Approximate values: calculated results with some random noise added.

With exchange and correlation described by approximate HSE06, the pairing energy for (Si_Ga-Zn_Ga) (q = +1) formed from Si_Ga (q = +1) + Zn_Ga (q = 0) (positive = bound) for Si incorporated on the Ga sublattice next to antisite Zn on the Ga sublattice in IGZO (P2/m, atomically ordered alloy) is 0.10 eV.
Approximate r2SCAN puts the pairing energy for (Lu_Hf-Sr_Hf) (q = -3) formed from Lu_Hf (q = -1) + Sr_Hf (q = -2) (positive = bound) for Lu incorporated on the Hf sublattice next to Sr incorporated on the Hf sublattice in monoclinic hafnia at -0.42 eV.
For the pairing energy for (Al_Zr-Ta_Hf) (q = -2) formed from Al_Zr (q = -1) + Ta_Hf (q = -1) (positive = bound) of Al incorporated on the Zr sublattice next to Ta incorporated on the Hf sublattice in ordered Hf0.5Zr0.5O2 (Pc, atomically ordered alloy), approximate PBE0 yields about 0.1 eV.
The approximate HSE06 result for the pairing energy for Fermi level at the host's own trapped hole's level (positive = bound) of Sn incorporated on the In sublattice next to W incorporated on the In sublattice in cubic indium(III) oxide is about -0.9 eV.
Approximate HSE06 predicts the pairing energy for Fermi level at the valence band maximum (positive = bound) for antisite Ga on the Zn sublattice next to Mg incorporated on the Zn sublattice in IGZO (P2/m, atomically ordered alloy) to be about 0.2 eV.
Approximate r2SCAN puts the pairing energy for (Ge_Si-Hf_Si) (q = 0) formed from Ge_Si (q = 0) + Hf_Si (q = 0) (positive = bound) for Ge incorporated on the Si sublattice next to Hf incorporated on the Si sublattice in β-silicon nitride at 0.0 eV.
The approximate HSE06 pairing energy for Fermi level at the conduction band minimum (positive = bound) for a substitutional Sn dopant next to the Li interstitial in germanium is about 0.16 eV.
Going by approximate HSE06, the pairing energy for Fermi level at the conduction band minimum (positive = bound) for Ga on As's site next to Mg on Ga's site in zinc-blende GaAs (F-43m) should be about -0.79 eV.
The short answer is that the approximate r2SCAN pairing energy for (Vac_O-Vac_O) (q = +2) formed from Vac_O (q = 0) + Vac_O (q = +2) (positive = bound) for an O vacancy defect next to an O vacancy defect in disilicon dinitride oxide (Cmc21) is about 0.05 eV.
For reference, the approximate HSE06 pairing energy for Fermi level at the conduction band minimum (positive = bound) for a substitutional Al dopant next to the Li interstitial in germanium is about 0.43 eV.
Next is a substitutional S dopant next to the N interstitial in silicon, where approximate r2SCAN puts the pairing energy for (S_Si-N_i) (q = +1) formed from S_Si (q = +1) + N_i (q = 0) (positive = bound) at about 2.08 eV.
Within the approximate r2SCAN approximation, the pairing energy for (P_Si-C_i) (q = 0) formed from P_Si (q = +1) + C_i (q = -1) (positive = bound) for P incorporated on the Si sublattice next to a native C interstitial in 4H-silicon carbide (P63mc) takes the value about 1.54 eV.
The approximate PBE0 prediction for the pairing energy for (La_Ca-Na_Ca) (q = -1) formed from La_Ca (q = 0) + Na_Ca (q = -1) (positive = bound) of La incorporated on the Ca sublattice next to Na incorporated on the Ca sublattice in calcium fluoride (Fm-3m) is about -0.32 eV.
This section concerns Cl incorporated on the C sublattice next to the N interstitial in 4H-silicon carbide (remark: N_i can rearrange into a lower defect), whose pairing energy for Fermi level at the conduction band minimum (positive = bound) in approximate HSE06 is about 1.80 eV.
The pairing energy for (La_Hf-S_O) (q = +3) formed from La_Hf (q = -1) + S_O (q = +4) (positive = bound) for La on Hf's site next to S on O's site in monoclinic HfO2 (P21/c) (remark: the host may rearrange around La_Hf–S_O(+3); a level of La_Hf–S_O may be missing), according to approximate HSE06, is 1.4 eV.
